Machine-learning estimates, not calculations

## m-hafnium dioxide, In-for-Hf substitution paired with a Mn-for-Hf substitution
ML-HSE06 results
remark: shallow levels aren't counted
trap level Et − Ev (+/2+): 0.24 eV

## 4H-carborundum in #186, N-for-C substitution paired with Fe in an interstitial position
ML-predicted HSE06 results
E_bind for p-type limit, EF = Ev (positive if bound): -0.88 eV

## α-aluminium oxide, Cd-for-Al substitution paired with a Si-for-Al substitution
estimated HSE06 results
remark: shallow levels aren't counted
trap level Et − Ev (0/+): 0.6 eV